Estimated by a model fitted to DFT

crystal  symmetry  case  method  remark  result
wurtzite ZnO  P63mc  interstitial Co next to interstitial Na  ML-HSE06  -  binding energy of the complex (Co_i• + Na_i• → (Co_i–Na_i)••, positive means attraction) -0.39 eV
diamond cubic elemental silicon  Fd-3m, cubic  Li–S complex (Li_i–S_Si)  ML-HSE06  shallow levels aren't counted  (+/0) thermodynamic transition level above the valence band edge 1.05 eV
zinc blende ZnSe  F-43m, cubic  F–Si complex (F_i–Si_Zn)  ML-predicted HSE06  -  binding energy of the complex (E_F = E_v + E_g/2, positive means attraction) 0.99 eV
ferroelectric orthorhombic hafnium dioxide  -  Si–Mn complex (SiHf–MnHf)  surrogate HSE06  shallow levels aren't counted  (3−/4−) thermodynamic transition level above the valence band edge 5.47 eV
SiC (carborundum)  F-43m, cubic  Co–vacancy pair moving on the Si sublattice, 3C, 1+ charge state  estimated r²SCAN  -  migration barrier 4.71 eV
c-boron nitride  -  Sn–P complex (SnB–PN)  surrogate HSE06  -  binding energy of the complex (neutral pair from neutral constituents, positive means attraction) 0.14 eV
θ-Al2O3  C2/m  Mg on Al's site next to interstitial Cl  ML-HSE06  shallow levels aren't counted  (2+/+) thermodynamic transition level above the valence band edge 0.15 eV
alpha-quartz GeO2  P3121  Mg on Ge's site next to P on Ge's site  ML-predicted HSE06  shallow levels aren't counted  (2+/+) thermodynamic transition level above the valence band edge 0.33 eV
MgO (magnesium monoxide)  Fm-3m, cubic  Zn–Na complex (ZnMg–NaMg)  ML-HSE06  -  binding energy of the complex (neutral pair from neutral constituents, positive means attraction) 1.23 eV
monoclinic zirconium oxide  P21/c, monoclinic  Cu–Sn complex (Cu_i–Sn_Zr)  surrogate HSE06  -  binding energy of the complex (Sn_Zr× + Cu_i••• → (Sn_Zr–Cu_i)•••, positive means attraction) 0.23 eV
GaAs (gallium monoarsenide)  F-43m, cubic  interstitial Co (Co_i) diffusion, zinc-blende, neutral charge state  ML-predicted r²SCAN  -  migration barrier 0.34 eV
InGaZnO4 (indium gallium zinc oxide)  P2/m, monoclinic  H–Mg complex (H_i–Mg_Zn), long-range-ordered alloy  estimated HSE06  -  binding energy of the complex (Mg_Zn× + H_i• → (Mg_Zn–H_i)•, positive means attraction) 0.03 eV
β-trisilicon tetranitride  -  C–Be complex (CN–BeSi)  ML-predicted HSE06  -  binding energy of the complex (neutral pair from neutral constituents, positive means attraction) 2.25 eV
AlN (aluminium nitride)  P63mc, hexagonal  interstitial Mn (Mn_i) diffusion, wurtzite, 1+ charge state  ML-r²SCAN  -  migration barrier 1.66 eV
rhombohedral LaAlO3  R-3c  Ta on Al's site next to a vacancy of O  ML-predicted HSE06  shallow levels aren't counted  (4+/2+) thermodynamic transition level below the conduction band edge 2.19 eV
ordered Hf0.5Zr0.5O2  Pc, monoclinic  Zn–Be complex (ZnHf–BeHf), long-range-ordered alloy  ML-HSE06  -  binding energy of the complex (Be_Hf• + Zn_Hf× → (Be_Hf–Zn_Hf)•, positive means attraction) 1.47 eV
alpha-quartz silicon(IV) oxide  P3221, trigonal  Sc–F complex (ScSi–FO)  ML-estimated HSE06  -  binding energy of the complex (F_O• + Sc_Si× → (F_O–Sc_Si)•, positive means attraction) 1.55 eV
zircon (ZrSiO4)  -  P–Ca complex (PSi–CaSi)  surrogate HSE06  -  binding energy of the complex (Ca_Si× + P_Si• → (Ca_Si–P_Si)•, positive means attraction) 0.48 eV
wurtzite gallium mononitride  -  Hf–C complex (HfGa–CN)  ML-estimated HSE06  -  binding energy of the complex (C_N× + Hf_Ga• → (C_N–Hf_Ga)•, positive means attraction) 0.03 eV
AlAs (aluminium arsenide)  F-43m, cubic  interstitial Sn (Sn_i) diffusion, zinc-blende, 2+ charge state  ML-predicted HSE06  -  migration barrier 1.47 eV